Machine-learning estimates, not calculations

At the surrogate HSE06 level, interstitial Fe next to interstitial N in β-Si3N4 (remark: shallow levels aren't counted) shows a E(+1/0) − E_VBM of 1.89 eV.
At the ML-HSE06 level, B substituting for Ga paired with one Li atom in place of a host Ga atom at nearest-neighbour distance in zinc-blende GaP (remark: shallow levels aren't counted) shows a 0/-1 level, VBM-referenced of 0.17 eV.